Machine-learning estimates, not calculations

Within ML-predicted r²SCAN+rVV10, Fd3̄m LaRu₂ (111) grown on Pm3̄m LaCd (111) is found to have a work of separation of 3 J/m². Within ML-predicted r²SCAN+rVV10, I4/mmm MoSi2(110) on R-3m Tl2O(0001) (remark: this method failed a lab check: work of separation) is found to have a work of separation of 1 J/m². P3₁21 BeF₂ (101̄1) grown on P4₂/mnm SnO₂ (110) was studied in ML-predicted r²SCAN+rVV10, where its work of separation equals 1.3 J/m². Within ML-predicted r²SCAN+rVV10, Ti (0001) bonded to BaO-terminated BaSnO₃ (001) (remark: this method failed a lab check: a work of adhesion's change between two substrates) is found to have a work of separation of 1.6 J/m². Within ML-predicted r²SCAN+rVV10, I4/mcm TiSb2(112) on P63/mmc Cr2AlC(0001) is found to have a work of separation of 3.6 J/m². R3̄m PtTe (0001) grown on R3m InSe (0001) was studied in ML-predicted r²SCAN+rVV10 (remark: this method failed a lab check: work of separation), where its work of separation equals 0.4 J/m². Within ML-predicted r²SCAN+rVV10, Fm3̄m Pd (100) grown on R3̄m LiRhO₂ (101̄4) (remark: this method failed a lab check: work of separation) is found to have a work of separation of 1.9 J/m². Pm3̄m ZrRh₃ (100) grown on Pnma YCuS₂ (100) was studied in ML-predicted r²SCAN+rVV10 (remark: this method failed a lab check: work of separation), where its work of separation equals 2.3 J/m².